Rough figures, taken from calculations and perturbed at random.

The table lists the approximate r2SCAN with HSE06 band edges electron Schottky barrier for a Mo₂S₃/GaSb(110) stack (remark: this method failed its lab check) as about 1.0 eV.
Question: For Cu migration by the vacancy mechanism in Ti (P63/mmc, hcp, on Ti's site, paired with a vacancy of Ti), what is the formation energy ΔEf per vacancy in approximate r2SCAN? Answer: 2.59 eV.
For the conduction band offset (ZrSeS relative to GeSe) for monolayer ZrSeS stacked on monolayer GeSe (remark: unreliable, as it has next to no gap), the approximate r2SCAN+rVV10 with HSE06 band edges value is about -0.7 eV.
Here the acceptor ionization energy (0/−) for a defect pair of a Zr dopant on an Al site and a Ca dopant on an Al site in α-alumina is given by approximate HSE06 as about 6.4 eV.
The approximate r2SCAN value of the minimum computed energy of the pair at 4.03 Å relative to the pair at its shortest separation (total charge +2) for Ga on In's site next to a vacancy of O in bixbyite In2O3 (Ia-3) is 0.54 eV.
For the ZnSeTe (Te content 87.5%)–MgS₀.₅Se₀.₀₆₂₅Te₀.₄₃₇₅ heterointerface on a (001) ZnSe₀.₁₂₅Te₀.₈₇₅ substrate, the approximate HSE06 + SOC valence band offset (ZnSe₀.₁₂₅Te₀.₈₇₅ relative to MgS₀.₅Se₀.₀₆₂₅Te₀.₄₃₇₅) is 0.88 eV.
Approximate r2SCAN energy barrier for migration along [0 0 1] for Sb diffusing interstitially in zircon-type hafnium silicate (#141, charge state +3): 1.90 eV.
Approximate r2SCAN (VASP, relaxed, force limit: 0.012) puts the change in electron Schottky barrier height for sample 7 of the Si/amorphous Ti₀.₅₀Si₀.₅₀ junction with Si replaced by B at site 11 of the film (neighbour shell of 7 Ti and 2 Si) at -0.17 eV.
We consider thallium occupying the silicon site at the interface of GaP grown on (001)-oriented silicon (areal density 1.69 × 10¹⁴ cm⁻²), for which the approximate r2SCAN site energy w.r.t. the main interface site (substitutional, 1st Si atomic layer) is about -0.05 eV.
